Ta/Ga₂AsSb(001) stack; ML-r2SCAN; interface energy per unit area: 0.4 J m-2
AgCd₂AlTe₄ (#31), carbon substituting for aluminum (C_Al); ML-r2SCAN with HSE06 band edges (remark: further charges may be stable); acceptor level (-1/0) above Ev: 0.9 eV
junction between Al₀.₅Ga₀.₅As₀.₆₂₅P₀.₃₇₅ and Ga₀.₅Al₀.₅P, (001) orientation, at the in-plane lattice constant of GaAs; ML-HSE06+SOC (remark: this method failed a lab check); band offset VBM(Al₀.₅Ga₀.₅As₀.₆₂₅P₀.₃₇₅) − VBM(Al₀.₅Ga₀.₅P): 0.2 eV
Nd2MgZrO6 (P21/c), (11-3) surface; ML-r2SCAN; surface formation energy: 1.4 J m-2